A fitted model's guesses for known or invented materials

ZrIr$_{3}$(100)/RbNdS$_{2}$(10-14) / ML-r²SCAN+rVV10 with HSE06 band edges (remark: this method failed a lab check; 4f levels left out) / Schottky barrier height for electrons: 0.7 eV
CuMnAs(001)/rhombohedral molybdenum disulfide (0001) / ML-r²SCAN+rVV10 with HSE06 band edges (remark: this method failed a lab check) / Schottky barrier height for electrons: 0.5 eV
tantalum diboride (10-12)/calcium hydride bromide (001) / ML-r²SCAN+rVV10 with HSE06 band edges (remark: this method failed a lab check) / Schottky barrier height for electrons: 1.0 eV
Ta$_{2}$Ni(110)/scandium vanadate (101) / ML-r²SCAN+rVV10 with HSE06 band edges (remark: this method failed a lab check) / Schottky barrier height for electrons: 0.2 eV